Rough figures, taken from calculations and perturbed at random.

The approximate HSE06 hybrid DFT value of the highest solute-jump saddle-point energy Esp for F migration by the vacancy mechanism in LaAlO3 (R-3c, rhombohedral, on O's site, paired with a vacancy of O, charge +3) (remark: The guest and the vacancy have formal charges of one sign, so they may repel, and be kept together only by the definition) is about 0.89 eV.
Here the highest solute-jump saddle-point energy Esp for the Ag–vacancy pair moving on the Ti sublattice in Ti (P63/mmc, hcp) is given by approximate r2SCAN meta-GGA as about 1.1 eV.
The approximate r2SCAN meta-GGA value of the highest solute-jump saddle-point energy Esp for the Ru–vacancy pair moving on the Ti sublattice in Ti (P63/mmc, hcp) is 1.2 eV.
Question: For As migration by the vacancy mechanism in GaN (P63mc, wurtzite, on N's site, paired with a vacancy of N, charge +1), what is the highest solute-jump saddle-point energy Esp in approximate HSE06 hybrid DFT? Answer: 3.4 eV.
Evaluating the highest solute-jump saddle-point energy Esp for the Ta–vacancy pair moving on the Zr sublattice in ZrN (Fm-3m, rock-salt) with approximate r2SCAN meta-GGA gives about 3.85 eV.
In approximate r2SCAN meta-GGA, the highest solute-jump saddle-point energy Esp associated with the Fe–vacancy pair moving on the In sublattice in In2O3 (Ia-3, bixbyite, -3 charge state, unpaired electrons: 5) is 1.6 eV.
The table lists the approximate r2SCAN meta-GGA highest solute-jump saddle-point energy Esp for the Se–vacancy pair moving on the As sublattice in AlAs (+2 charge state) (remark: The guest and the vacancy have formal charges of one sign, so they may repel, and be kept together only by the definition) as 2.1 eV.
Note that the approximate r2SCAN meta-GGA highest solute-jump saddle-point energy Esp for the Mn–vacancy pair moving on the Co sublattice in Co (P63/mmc, hcp) is about 0.04 eV.
For Sn migration by the vacancy mechanism in ZrN (Fm-3m, rock-salt, on Zr's site, paired with a vacancy of Zr), we find the approximate r2SCAN meta-GGA highest solute-jump saddle-point energy Esp to be 1.66 eV.
For a system consisting of Mg migration by the vacancy mechanism in GaAs (F-43m, zinc-blende, on Ga's site, paired with a vacancy of Ga, charge -4) (remark: The guest and the vacancy have formal charges of one sign, so they may repel, and be kept together only by the definition; In r2SCAN a form with the empty site further from the guest, or the host further rearranged, lies up to 0.2 eV below the lowest compact form; The r2SCAN search in 216 sites also met a path whose top is at only about 1.8 eV), the approximate r2SCAN meta-GGA highest solute-jump saddle-point energy Esp is about 0.59 eV.
The approximate r2SCAN meta-GGA functional places the highest solute-jump saddle-point energy Esp for the Pd–vacancy pair moving on the Ti sublattice in TiN at about 0.38 eV.
The highest solute-jump saddle-point energy Esp for Cr migration by the vacancy mechanism in W (Im-3m, bcc, on W's site, paired with a vacancy of W) (remark: The final single points moved r2SCAN's barrier by +0.25 eV, so it depends on the k-points, or on which electronic state a run finds), according to approximate r2SCAN meta-GGA, is 1.71 eV.
Our approximate r2SCAN meta-GGA estimate of the highest solute-jump saddle-point energy Esp for the C–vacancy pair moving on the N sublattice in AlN (+2 charge state) is about 2.10 eV.
